Values estimated by a neural network for known or invented materials (not simulated directly)

* LaTe2O5Br (I4/mmm): ML-r2SCAN+rVV10 ΔE_f -1.9 eV/atom
* tetragonal SrCa₁₄Mg (P4/mmm, #123): ML-DFT (r2SCAN) K_0 17 GPa
* orthorhombic Hf₂Zn₁₀Si₅Sn₃N₂₀ (P2₁2₁2, #18): ML-DFT (r2SCAN) ΔE_f -0.7 eV/atom
* Be in Co at 800 K: ML-DFT (r2SCAN) ΔG_seg at grain boundaries -0.3 eV
* orthorhombic Sr₂MnZrS₅(100) (Cmc2₁, #36): ML-DFT (r2SCAN) surface energy per unit area 0.8 J/m2
* YMnCu3Ag2GeS7 (Pmn21): ML-r2SCAN and PBEsol+U static dielectric constant κ 13
* C22H30CoN12O8 (P-1): ML-r2SCAN+rVV10 K_0 18 GPa
* trigonal YCuTe₂ (P3̄m1, #164): ML-DFT (r2SCAN) hole eff. mass 0.4 m_0
* cubic Mg₃TeSe₂(110) (F4̄3m, #216), from the bulk band edges: ML-r2SCAN+rVV10 IP 6.2 eV
* P63mc InN(10-10) on Fm-3m MgO(100): ML-r2SCAN+rVV10 with HSE06 band edges VBO (InN − MgO) 1.5 eV
* a-In₃₃Si₃₀N₃₇ (at.%): ML-r2SCAN with HSE06's shift (remark: a learned potential made the glass; this method failed a lab check) estimated Tauc gap 1.7 eV
* monoclinic TlScSiS₄ (P2₁, #4), vacant sulfur site: ML-DD-RSH-CAM (remark: further charges may be stable) (+/0) thermodynamic transition level above the valence band edge 1.7 eV
* rhombohedral Sr₃(PO₄)₂(011̄5) (R3̄m, #166), from the bulk band edges: ML-DFT (r2SCAN) IP 6.9 eV
* monoclinic Zr₂RhGe₂ (C2/m, #12): ML-DFT (r2SCAN) estimated band gap 0.0 eV
* La3MgGa3Ge2O14 (P321): ML-DFT (r2SCAN) estimated band gap 4.4 eV
* In₀.₅Ga₀.₅As₀.₈₇₅P₀.₁₂₅/In₀.₁₈₇₅Ga₀.₈₁₂₅As₀.₈₇₅Sb₀.₁₂₅ heterojunction grown on InAs(001): ML-HSE06 + SOC (remark: this method failed a lab check) CBO (In₀.₁₈₇₅Ga₀.₈₁₂₅As₀.₈₇₅Sb₀.₁₂₅ − In₀.₅Ga₀.₅As₀.₈₇₅P₀.₁₂₅) 0.0 eV